Learned estimates of DFT results for real and hypothetical materials (not simulated directly):

When K₂SeO₃ [C2/m] is calculated with ML-r2SCAN+rVV10 (remark: without LO-TO splitting), the top zone-centre optical mode is 808 1/cm. We ran ML-PBE0 on Ba2Ta2O7 [P-1] (remark: without LO-TO splitting) and found that its top zone-centre optical mode is 908 1/cm.